Formula; Space group; Functional; Enthalpy of formation [eV/atom]
Ba6La6Th9SiRh2; R-3m; ML-r2SCAN+rVV10; -0.14
Ba2NCu2NbO8; Ima2; ML-r2SCAN+U; -2.01
SrLiKBr4; P21/m; ML-r2SCAN+rVV10; -2.08
Ag2ZrCs2S4; P1; ML-r2SCAN+rVV10; -1.23
InZn2O4; I4/m; ML-DFT-r2SCAN; -1.43
Hf3BaO7; R-3; ML-DFT-r2SCAN; -3.64
ZnYFrSe3; P-1; ML-r2SCAN+rVV10; -1.62
AgMn3Sr2As4; P-4m2; ML-DFT-r2SCAN; -0.80
Pb36Nb18Ti5Fe; P3; ML-r2SCAN+U; -0.04
Al2MgSe4; Pc; ML-r2SCAN+rVV10; -1.13
WYb3O6F3; P63/m; ML-PBE0; -3.29
AgRu3Sc4; P4/mmm; ML-DFT-r2SCAN; -0.54
Ni4Sr3P4; Immm; ML-DFT-r2SCAN; -0.88
Sc7Ta5Nb7Ge14W7; Cm; ML-DFT-r2SCAN; -0.51
Y2Zn2CuCsTe6; C2221; ML-HSE06+D3; -1.08
Zr5Ge3Te; P21/c; ML-r2SCAN+D4; -0.94
Co3CuTe6; P-31m; ML-r2SCAN+rVV10; -0.13
C8H12N2O6; C2/c; ML-r2SCAN+rVV10; -0.54
Zr5P2Te4; R-3m; ML-r2SCAN+rVV10; -1.27
La4SB2; Cmcm; ML-r2SCAN+rVV10; -0.74
Au4Ni4Cu; I4/mmm; ML-DFT-r2SCAN; 0.09
InAgBa3; Cmcm; ML-DFT-r2SCAN; -0.32
LiZr2As3O12; R-3c; ML-DFT-r2SCAN; -2.25
AlMo4GeC2; P-6m2; ML-DFT-r2SCAN; -0.13